Surrogate-model predictions

Q: What does ML-r²SCAN+rVV10 give for a tetragonal CuAu(101)/cubic Co2MnSi(110) stack?
A: The work of separation is 3.02 J/m2.

Task: estimate the ML-r²SCAN+rVV10 result for a cubic SiGe(110)/orthorhombic CaTiO3(001) stack.
Answer: work of separation 1.78 J/m2

Q: What does ML-r²SCAN+rVV10 give for a TiSi2(001) [Fddd]/β-Co(110) stack?
A: The work of separation is 4.26 J/m2.

Q: What does ML-r²SCAN+rVV10 give for CuAu(101) on CaO(001) (rock salt structure) (remark: this method failed a lab check: a work of adhesion's change between two substrates)?
A: The work of separation is 0.88 J/m2.